crystal, symmetry, system, functional, remark, result
PtZn4, Im-3m, "neutral Pt vacancy, Pt-rich", ML-r²SCAN, -, formation energy 2.77 eV
cesium rubidium fluoride Cs₂RbF₃, I4/mmm, -, ML-HSE, -, predicted band gap 7.12 eV
V2Pd2N, R-3m, (0001) surface, ML-r²SCAN, -, WF 4.41 eV
NdGa₂ (10-12)/CsF (100), -, -, ML-r2SCAN+rVV10 with HSE06 band edges, this method failed a lab check; 4f levels left out, n-type SBH 0.70 eV
Ta2O5, Pmmn, "(100) surface, from the bulk band edges", ML-r²SCAN, -, VBM depth below vacuum 7.03 eV
NdOCl (001)/Si (100), -, -, ML-r2SCAN+rVV10 with HSE06 band edges, 4f levels left out, valence band offset of NdOCl with respect to Si -3.11 eV
barium in copper at 700 K, -, -, ML-r²SCAN, -, free energy of grain boundary segregation -2.29 eV
Sr-Ag-Al compound Sr₃Ag₂Al₇, R-3m, (0001)-oriented surface, ML-r²SCAN, -, WF 2.45 eV
C10H22O2Sn, P-1, (-112) surface, ML-r²SCAN, -, VBM depth below vacuum 4.73 eV
Bi-Pd-Au compound Bi₉Pd₁₄Au₇, P-1, -, ML-r²SCAN, -, shear modulus 21.1 GPa
crystalline WZr on amorphous Al2O3 with 4.5 O/nm² between them, -, -, ML-r²SCAN, a learned potential made the glass, work of separation W_sep without relaxation 2.86 J m⁻²
YMnGa, Imma, -, ML-r²SCAN, -, plasma frequency 3.17 eV
SnO monolayer on a Pd (110) electrode, -, -, ML-r2SCAN+rVV10 with HSE06 band edges, this method failed a lab check, n-type SBH 2.19 eV
Mg6GeO8, Fm-3m, at 300 K, ML-r²SCAN, -, isotopically pure κph 15.8 W m-1 K-1
zirconium nickel silicide Zr₄NiSi, I422, -, ML-r²SCAN, -, bulk modulus K 127 GPa
RbGaO2, Pna21, -, ML-r²SCAN, without LO-TO splitting, highest optical phonon frequency at Γ 783 cm⁻¹
sodium thulium indium selenide Na₃Tm₂InSe₆, C2/m, Ti replacing In, ML-DD-RSH-CAM, further charges may be stable; 4f levels left out, acceptor level (0/−) above Ev 2.01 eV
P-3m1 SiTe2(01-11) on Fm-3m Mg2Ge(110), -, -, ML-r2SCAN+rVV10 with HSE06 band edges, this method failed a lab check, n-type SBH 0.17 eV
silver zinc fluoride AgZn₂F₅, Cmcm, -, ML-r2SCAN0, -, optical dielectric constant 2.30
Cr₃Fe₅Ni₃MgO₁₆, R3m, (11-20)-oriented surface, ML-r²SCAN, -, γ_surf 1.61 J m⁻²
AsSbSe₃, Pnma, "Sn replacing Sb, at the defect's most favorable μ limit", ML-r2SCAN+rVV10 with HSE06 band edges, further charges may be stable, midgap formation energy 0.15 eV
LaCu₇GeBiO₈, Pbca, "(001)-oriented surface, from the bulk band edges", ML-HSE, -, VBM depth below vacuum 5.43 eV
GaN (000-1) contacted by Mo₃Ga, -, -, ML-r²SCAN, -, interfacial energy σ 1.91 J m⁻²
Cu₃Hg₄GeO₉, P2₁, -, ML-r²SCAN, -, hole eff. mass 6.2 m0
potassium lithium vanadium bromide KLiVBr₆, P312, -, ML-r2SCAN+rVV10, -, electron effective mass m* 4.3 m0
Ag (111)/MoO₃ (100), -, -, ML-r2SCAN+rVV10 with HSE06 band edges, this method failed a lab check, n-type SBH 0.28 eV
ruthenium in aluminum at 450 K, -, -, ML-r²SCAN, -, free energy of grain boundary segregation -0.48 eV
amorphous Zr51Li21Hf17Si11 oxynitride with 29% N, -, -, ML-r2SCAN+rVV10, a learned potential made the glass, energy of formation from the elements -2.83 eV per atom
amorphous Si₄₀Ga₁₀Se₅₀, -, -, an ML model of a learned potential, -, density ρ 3.57 g/cm^3
EuPt2As2, P-62m, -, ML-r²SCAN, -, predicted band gap 0.00 eV
amorphous Ag₁₉Ti₈₁, -, -, ML-r2SCAN+rVV10, a learned potential made the glass, Young's modulus of elasticity 83 GPa
Rb3KTe2, P-4m2, -, ML-r2SCAN+rVV10, -, bulk modulus K 13.1 GPa